Values estimated by a neural network for materials that may not exist (not calculations):

amorphous Fe83Ta8Hf5La4 oxide was studied in ML-r2SCAN (remark: a learned potential made the glass), where its static dielectric constant equals 16.9.
Ba6Ge2S3O (P3) was studied in ML-r2SCAN, where its modulus of elasticity in shear equals 20.1 GPa.
Within ML-r²SCAN+D3, a-As42Sb6Se30S22 (remark: a learned potential made the glass) is found to have an estimated bandgap energy with band tails omitted of 1.71 eV.
amorphous 62.6Al2O3–32.5ZrO2–4.9HfO2 (mol%) was studied in ML-r²SCAN+rVV10 (remark: a learned potential made the glass), where its energy of formation equals -3.34 eV per atom.
Within ML-r2SCAN, a neutral O vacancy in Ba8Lu3HfTa4O24 (Pm-3m) (O-rich) is found to have a formation energy of 6.94 eV.
Within ML-r2SCAN, Au3Sn2Sb (P63/mmc) is found to have an estimated VBM–CBM gap of 0.00 eV.
Within ML-r2SCAN, ScFeO3 (100) (Pnma) is found to have a VBM depth below vacuum of 5.92 eV.
Within ML-r²SCAN+rVV10 with HSE06 band edges, a La(Sr) center in SrIn2O4 (Fddd) (in the growth limit that most favours this defect) (remark: further charges may be stable) is found to have a defect formation enthalpy with the Fermi energy at midgap of -1.18 eV.
Within ML-r2SCAN, amorphous Zr86Si14 oxynitride with 50% N (remark: a learned potential made the glass) is found to have a static dielectric constant of 26.5.
Within ML-r2SCAN, CaIr2F8 (C2/m) is found to have a hole effective mass mh* of 6.7 m_0.
Within ML-r²SCAN+rVV10, amorphous Ta37Hf29Si26Ga8 oxide (remark: a learned potential made the glass) is found to have a ρ of 6.41 g/cm^3.
the NaTaO3/SrTiO3 heterojunction on a (001) Sr0.5Pb0.5SnO3 substrate was studied in an ML model of a dielectric-dependent hybrid+SOC (remark: this method failed a lab check), where its valence band lineup (NaTaO3 measured from SrTiO3) equals -0.36 eV.
Within ML-r²SCAN+rVV10 with HSE06 band edges, Pm-3m Ni3Si(111) on R3m MoS2(0001) (remark: this method failed a lab check) is found to have a φBn of 0.54 eV.
Within ML-r²SCAN+rVV10 with HSE06 band edges, the R-3m Sr3P2O8(0001)/Pnma MoO3(100) heterojunction is found to have a valence band lineup (Sr3P2O8 measured from MoO3) of 2.17 eV.
Within ML-r²SCAN with HSE06 band edges, interstitial S in Sr3Al2B2P2S14 (P1) (remark: further charges may be stable) is found to have a trap level Et − Ev (+/0) of 0.72 eV.
a film of Ga3Ag on a-Al2O3, with 2 interfacial O atoms per nm² was studied in ML-r2SCAN (remark: a learned potential made the glass; this method failed a lab check), where its effective work function equals 4.36 eV.